Approximate values: calculated results with some random noise added.

For hexagonal AlN (11-20) on top of rhombohedral KDyS$_{2}$ (10-14) (remark: 4f levels left out), we find the approximate r2SCAN+rVV10 with HSE06 band edges band offset VBM(film) − VBM(substrate) to be -0.40 eV.
Using approximate r2SCAN, we find that the free energy of grain boundary segregation for ruthenium in hexagonal close-packed cobalt at 450 K is about -0.17 eV.
Estimated pair binding energy ($\mathrm{N_{O}}^{5+}$ + $\mathrm{Ti_{Hf}}^{0}$ -> ($\mathrm{N_{O}}$-$\mathrm{Ti_{Hf}}$)$^{5+}$, > 0 is attractive) for a N–Ti defect pair (NO–TiHf) in m-HfO$_{2}$ (remark: the host may rearrange around N_O–Ti_Hf(+5); N_O(+5) may not be converged) (approximate r2SCAN): about 0.9 eV.
Approximate r2SCAN | nitrogen in tantalum at 600 K | segregation energy at the most favorable site | about -0.82 eV
Note that the approximate HSE06 E$_{m}$ (3D) for diffusion of interstitial Cl in fluorite-type CaF$_{2}$ (-1 charge state) (remark: In r2SCAN a form with the displaced host atom further from the guest, or the host further rearranged, lies up to 0.5 eV below the lowest compact form; The lowest form's or the saddle's largest moves, in the smaller cell and then in HSE06, add up to over 0.8 Å, so HSE06's value is less sure) is 0.17 eV.
Property: band offset CBM(second layer) − CBM(first layer); system: the interface of KNbO$_{3}$ with LaSc$_{0.5}$Ga$_{0.5}$O$_{3}$ (substrate: SrTiO$_{3}$(001)) (remark: this method failed a lab check: barrier for electrons); approximate dielectric-dependent hybrid with spin–orbit coupling value: 3.87 eV.
Result for GaAs/In0.4375Al0.3125Ga0.25As on GaAs(001), approximate HSE06 with spin–orbit coupling level, band offset CBM(second layer) − CBM(first layer): about 0.0 eV.
Next is niobium in silver at 450 K, where approximate r2SCAN puts the segregation energy at the most favorable site at about -0.4 eV.
If approximate HSE06 (Ansatz, on a learned potential's structure, mesh ang: 24) is used for the Ir Σ11(113) grain boundary with Si substituted at the tight site, the resulting segregation energy per point defect is about -0.33 eV.
We report the approximate r2SCAN energy change on moving the impurity from bulk germanium to the interface for Pb substituting for Ge at the interface between GaAs and the Ge(001) substrate (1.55 x 10^14 cm^-2) as about -0.2 eV.
Here the pair binding energy (n-type limit, E$_{F}$ = E$_{c}$, > 0 is attractive) for Ga on Cd's site next to interstitial H in zinc-blende CdTe (F-43m) is given by approximate HSE06 as about 1.5 eV.
The table lists the approximate HSE06 interface segregation energy with respect to a bulk-like site in In$_{0.5}$Ga$_{0.5}$As for substitutional Fe on the Ga or In site at the In$_{0.5}$Ga$_{0.5}$As/InP(001) heterointerface (1.43 x 10^14 cm^-2) as -0.1 eV.
For the Si$_{0.5}$Ge$_{0.5}$/Si(111) heterostructure with an interfacial Ge or Si atom replaced by Pb (1.95 x 10^14 cm^-2) (remark: the alloy is an ordered stand-in), the shift in band alignment of Si$_{0.5}$Ge$_{0.5}$ with respect to silicon at the approximate r2SCAN level of theory is about 0.0 eV.
Next is the Si/Si$_{0.75}$Ge$_{0.25}$(001) heterostructure with S replacing an interfacial Ge or Si atom (1.66 x 10^14 cm^-2) (remark: the alloy is an ordered stand-in), where approximate r2SCAN puts the E(Ge site, 6th atomic layer of Si$_{0.75}$Ge$_{0.25}$) − E(main interface site) at 0.07 eV.
In this work, the E$_{m}$ (3D) for diffusion of interstitial Be in GaSb (+2 charge state) (remark: r2SCAN's barrier changed by +0.40 eV from the smaller supercell to the larger, so it may not be converged in the cell's size) at the approximate HSE06 level is 0.32 eV.
